Machine-learning estimates

formula	space group	functional	me* [m₀]
orthorhombic RbCuS4	P2_12_12_1	ML-r2SCAN+rVV10	1.59
tetragonal Sc3In5Ag10Bi2S20	I-4	ML-r2SCAN+rVV10	0.96
monoclinic NaBi3SeO7	P2_1/c	ML-r²SCAN	1.00
hexagonal K2MoW2S12	P-6m2	ML-r2SCAN+rVV10	3.7